Machine-learning estimates for possibly hypothetical materials:

ML-r²SCAN+rVV10 with HSE06 band edges run on rhombohedral AgScO2 (11-20)/orthorhombic ZnGeN2 (100) finished: valence offset (film less substrate) = -0.34 eV
ML-HSE06 run on VTlF6 [R-3, #148] finished: electronic permittivity = 2.78
ML-RPBE run on W3C [Pnma], (111) surface finished: adsorption energy of H by RPBE = -0.87 eV
ML-PBEsol run on NiPd8B [C2/m] finished: estimated band gap = 0.00 eV
ML-r²SCAN with HSE06 band edges run on TaRuP [F-43m], C on P's site, in the growth that favours it most (remark: further charges may be stable) finished: formation energy with Fermi level in mid gap = 4.59 eV
ML-r2SCAN run on Y–Al–C glass (49 at.% Y, 9 at.% Al and 42 at.% C, ρ = 2.475 g/cm³) (remark: a learned potential made the glass) finished: static dielectric constant = 16.8
ML-r2SCAN run on Nb0.48Zr0.43Hf0.09Ox glass (remark: a learned potential made the glass) finished: static dielectric constant = 22.9
ML-r²SCAN+U run on Mo3Fe2Na4O14 [R3m, #160] (remark: without LO-TO splitting) finished: highest zone-center phonon frequency = 958 cm-1